Note: every value here is a machine-learned estimate of the named method's result; none was calculated or measured. Some random noise has been added.

The value we adopt for the ML-predicted r2SCAN+rVV10 interfacial work of separation (both surfaces relaxed, impurity retained by the one that binds it more strongly) of Hf-terminated HfB2(0001) coated with Hf(0001), with silicon at an areal density of 6.7 nm^-2 at the boundary (remark: this method has passed no lab check, and failed one on pairs that react) is 4.16 J m⁻².
Q: What is the ML-predicted r2SCAN+rVV10 relaxed work of separation for Cu(001)/MgB2(10-11) with a sheet density of 3.7e14 carbon atoms per cm² between film and substrate (remark: this method has passed no lab check, and failed one on pairs that react)? A: 2.1 J m⁻².
With ML-predicted r2SCAN+rVV10, the impurity-modified work of separation for the interface between Re(0001) and MoC(10-10) containing carbon at 1/3 monolayer coverage (remark: this method has passed no lab check, and failed one on pairs that react) is 4.3 J m⁻².
The predicted relaxed film-substrate work of separation for the In(101)/VSi-terminated V3Si(001) stack with chlorine at 12.8 atoms per nm² between the layers (remark: this method has passed no lab check, and failed one on pairs that react), using ML-predicted r2SCAN+rVV10, is 1.5 J m⁻².
The ML-predicted r2SCAN+rVV10 number for the relaxed interfacial work of separation of a film of Li(110) on ZnO(10-10) with 9.0e14 chromium atoms per square centimetre at the interface (remark: this method failed a lab check: a work of adhesion's change between two substrates) is 2.00 J m⁻².
We report the ML-predicted r2SCAN+rVV10 film-substrate work of separation (including relaxation, with the impurity remaining on the surface where it is more stable) for HfC(001) covered first with 3.5 oxygen atoms per square nanometre and then with W(110) (remark: this method has passed no lab check, and failed one on pairs that react) as 2.0 J m⁻².
Within ML-predicted r²SCAN, the relaxed separation energy per unit area for the Rh(001)/CaF2(111) boundary decorated with 5.9 atoms/nm² of chromium (remark: not checked against measurements) comes to 0.95 J m⁻².
The predicted relaxed separation energy per unit area for the interface between Mg(0001) and TiC(001) containing oxygen impurities at 1.4e15 cm⁻² (remark: this method has passed no lab check, and failed one on pairs that react), using ML-predicted r2SCAN+rVV10, is about 0.3 J m⁻².
In this work, the relaxed adhesion energy (work per area to split the interface, minimized over which surface keeps the impurity) for In(101) bonded to ScPO4(100) with 1.15 ML of chlorine in between (remark: not checked against measurements) at the ML-predicted r²SCAN level is about 0.02 J m⁻².
Going by ML-predicted r2SCAN+rVV10, the relaxed interfacial work of separation for Cu(111) on V2O5(001) with 3/4 ML of boron where the two meet (remark: this method failed a lab check: a work of adhesion's change between two substrates) should be 1.7 J m⁻².
Within ML-predicted r2SCAN+rVV10, the relaxed interfacial work of separation for Pt(111) on PtCoO2(01-12) with sulfur at an areal density of 9.7 nm^-2 where the two meet (remark: this method has passed no lab check, and failed one on pairs that react) comes to 1.1 J m⁻².
Result for Pd(111) deposited over 5.1 atoms/nm² of hydrogen on baddeleyite-type ZrO2(111) (remark: this method failed a lab check: a work of adhesion's change between two substrates), ML-predicted r2SCAN+rVV10 level, relaxed separation work: 1.04 J m⁻².
System: an interface holding nitrogen at 7.5 atoms per nm² between Cu(111) and SrF2(110) (remark: not checked against measurements); functional: ML-predicted r²SCAN; separation energy per unit area (after relaxation, impurity kept on the side that minimizes the energy): about 0.1 J m⁻².
Within the ML-predicted r2SCAN+rVV10 approximation, the relaxed separation work for the NiAl(110)/WSi2(001) interface with sulfur at 0.43 monolayer coverage (remark: this method has passed no lab check, and failed one on pairs that react) takes the value 1.1 J m⁻².
